formula  symmetry  system  method  remark  ionization energy [eV]
(001)-oriented Li₃Ba₂TaN₄ surface  C2/c  from the bulk band edges  ML-HSE06 hybrid DFT  -  3.35
(101̄4)-oriented Mg₂CdWO₆ surface  R3  from the bulk band edges  ML-r2SCAN meta-GGA  -  7.49
GaPO4  C2221  (001) surface, from the bulk band edges  ML-HSE06 hybrid DFT  -  9.78
(001)-oriented Ra₂La(CO₃)₃F surface  P2₁/m  from the bulk band edges  ML-r2SCAN meta-GGA  -  5.39
(100)-oriented ordered Mg₀.₆Cd₀.₄O surface  I4̄m2  from the bulk band edges  ML-r2SCAN+rVV10  -  5.36
(100)-oriented Rb₃SmAs₂Se₈ surface  C2/c  from the bulk band edges  ML-r2SCAN+rVV10  4f levels left out  4.66
(101)-oriented LaAgMgSe₃ surface  I4̄2m  from the bulk band edges  ML-HSE06 hybrid DFT  -  5.65
(101̄)-oriented Fr₂KRh(CN)₆ surface  P2₁/c  from the bulk band edges  ML-r2SCAN meta-GGA  -  7.79
(110)-oriented KF surface  Fm3̄m  from the bulk band edges  ML-r2SCAN meta-GGA  -  6.66
(010)-oriented MgSn₂O₅ surface  P1̄  from the bulk band edges  ML-r2SCAN meta-GGA  -  7.20
(0001)-oriented CaB₈O₁₃ surface  R3  from the bulk band edges  ML-r2SCAN meta-GGA  -  7.73
(114)-oriented ordered Mg₀.₅Hg₀.₅S surface  P4̄m2  from the bulk band edges  ML-HSE06 hybrid DFT  -  6.63
(001)-oriented Ba₂Sr₅HfP₂O₁₄ surface  P2  from the bulk band edges  ML-HSE06 hybrid DFT  -  4.04
SrClF  P4/nmm  (001) surface, from the bulk band edges  ML-r2SCAN meta-GGA  -  8.15
(100)-oriented KLi₃ThO₄ surface  P2₁/m  from the bulk band edges  ML-HSE06 hybrid DFT  -  4.16
(010)-oriented LaTbO₄ surface  P2/c  from the bulk band edges  ML-HSE06 hybrid DFT  4f levels left out  6.33
(011̄3)-oriented Cs₂La₂Te₃S surface  P3m1  from the bulk band edges  ML-r2SCAN+rVV10  -  4.38
(001)-oriented RbAgCuBr₆ surface  Cm  from the bulk band edges  ML-r2SCAN+rVV10  -  6.18
Ba2NdYO6  C2/m  (10-1) surface, from the bulk band edges  ML-HSE06 hybrid DFT  4f levels left out  5.60
(210)-oriented CsBiNb₂O₇ surface  Pmc2₁  from the bulk band edges  ML-HSE06 hybrid DFT  -  7.71
(101)-oriented LiSr₂PH₂ surface  Pnma  from the bulk band edges  ML-HSE06 hybrid DFT  -  3.28
NiGa2Se4  C2  (11-1) surface, from the bulk band edges  ML-r2SCAN meta-GGA  -  5.69
(311̄)-oriented Zn₂Ti₃O₈ surface  C2/m  from the bulk band edges  ML-r2SCAN meta-GGA  -  7.36
(111)-oriented LaZrP₂S₉ surface  Fddd  from the bulk band edges  ML-r2SCAN+rVV10  -  6.01